- C18H20Sr2N10O12 [P-1]: ML-r²SCAN+rVV10 elastic constant (C13) 21 GPa